Estimates for ideal, clean interfaces

Q: What does ML-r2SCAN+rVV10 give for cubic C(100) covered by fcc Co(110) (remark: this method failed a lab check: work of separation)?
A: The work of separation is 5.52 J/m².

Q: What does ML-r2SCAN+rVV10 give for the interface between Al3Sc(111) and corundum-structured Al2O3(11−20) (remark: this method failed a lab check: a work of adhesion's change between two substrates)?
A: The work of separation is 1.26 J/m².

Task: estimate the ML-r2SCAN+rVV10 result for NiB(110) covered by Na(100).
Answer: work of separation 1.77 J/m²

Q: What does ML-r2SCAN+rVV10 give for ZrSi2(001) covered by Rh(110)?
A: The work of separation is 4.75 J/m².

Task: estimate the ML-r2SCAN+rVV10 result for CuAlSe2(110) covered by SrTe(100).
Answer: work of separation 0.39 J/m²

Q: What does ML-r2SCAN+rVV10 give for Cr2O3(0001) covered by HfB2(0001) (remark: this method failed a lab check: work of separation)?
A: The work of separation is 2.93 J/m².

Task: estimate the ML-r2SCAN+rVV10 result for Fm-3m Pt(100) on Pm-3m SrTl(111).
Answer: work of separation 3.37 J/m²

Task: estimate the ML-r2SCAN+rVV10 result for Ni(111) on TiB(101) (FeB structure) (remark: this method has passed no lab check, and failed one on pairs that react).
Answer: work of separation 4.03 J/m²

Q: What does ML-r2SCAN+rVV10 give for CsO(011) covered by TiH2(101) (remark: this method failed a lab check: work of separation)?
A: The work of separation is 0.35 J/m².

Task: estimate the ML-r2SCAN+rVV10 result for tetragonal ZrO2(001) covered by Bi12GeO20(100).
Answer: work of separation 1.36 J/m²

Task: estimate the ML-r2SCAN+rVV10 result for MgF2(100) covered by NiSi2(110) (remark: this method failed a lab check: work of separation).
Answer: work of separation 0.26 J/m²

Q: What does ML-r2SCAN+rVV10 give for the interface between Zn(0001) and diamond-structured C(111) (remark: this method failed its lab check)?
A: The work of separation is 0.67 J/m².

Task: estimate the ML-r2SCAN+rVV10 result for Nd2O3(0001) covered by Cu3PSe4(010).
Answer: work of separation 0.65 J/m²

Task: estimate the ML-r2SCAN+rVV10 result for Sr3Sn2O7(100) covered by TiPtGe(110).
Answer: work of separation 1.56 J/m²

Task: estimate the ML-r2SCAN+rVV10 result for InTe(110) covered by TaNi2(112).
Answer: work of separation 2.39 J/m²

Task: estimate the ML-r2SCAN+rVV10 result for Im-3m V(110) on F-43m BAs(110) (remark: this method failed a lab check: work of separation).
Answer: work of separation 3.68 J/m²

Task: estimate the ML-r2SCAN+rVV10 result for VNi3(101) covered by Y2BiO2(101).
Answer: work of separation 2.49 J/m²

Task: estimate the ML-r2SCAN+rVV10 result for Fd-3m LuIr2(110) on I41md NbP(103).
Answer: work of separation 3.81 J/m²

Q: What does ML-r2SCAN+rVV10 give for Ta2O5(100) covered by LuPd(110) (remark: this method failed a lab check: work of separation)?
A: The work of separation is 2.01 J/m².

Q: What does ML-r2SCAN+rVV10 give for Sr2ZnN2(001) covered by KF(100)?
A: The work of separation is 0.96 J/m².

Task: estimate the ML-r2SCAN+rVV10 result for MgCl2(0001) covered by NdSb(100) (remark: this method failed a lab check: work of separation).
Answer: work of separation 0.15 J/m²

Task: estimate the ML-r2SCAN+rVV10 result for TaN(11-20) (P-6m2) covered by PtTe(0001).
Answer: work of separation 1.66 J/m²

Q: What does ML-r2SCAN+rVV10 give for Pm-3n Nb3Ge(100) on I-42m Cu2ZnSiTe4(001) (remark: this method failed a lab check: work of separation)?
A: The work of separation is 2.26 J/m².

Q: What does ML-r2SCAN+rVV10 give for Fd-3m SrPd2(110) on Ia-3 Y2O3(110) (remark: this method failed a lab check: work of separation)?
A: The work of separation is 1.39 J/m².

Q: What does ML-r2SCAN+rVV10 give for the interface between Pd(001) and LiTaO3(10−10) (remark: this method failed a lab check: a work of adhesion's change between two substrates)?
A: The work of separation is 1.15 J/m².

Q: What does ML-r2SCAN+rVV10 give for GdAlO3(001) covered by NbB2(10-11) (remark: this method failed a lab check: work of separation)?
A: The work of separation is 1.65 J/m².

Task: estimate the ML-r2SCAN+rVV10 result for TiTc(110) covered by TmAu(110).
Answer: work of separation 3.21 J/m²

Q: What does ML-r2SCAN+rVV10 give for F-43m ZnS(111)B on P41212 TeO2(110)?
A: The work of separation is 0.64 J/m².

Task: estimate the ML-r2SCAN+rVV10 result for CuPN2(101) covered by HfC(100) (remark: this method failed a lab check: work of separation).
Answer: work of separation 2.37 J/m²

Task: estimate the ML-r2SCAN+rVV10 result for P-3m1 SnS2(0001) on P63/mmc MoS2(0001).
Answer: work of separation 0.27 J/m²

Q: What does ML-r2SCAN+rVV10 give for PtSn2(111) covered by CaAg(010)?
A: The work of separation is 1.69 J/m².

Task: estimate the ML-r2SCAN+rVV10 result for Pm-3m TmTl(110) on P213 RuSi(110) (remark: this method failed a lab check: work of separation).
Answer: work of separation 2.95 J/m²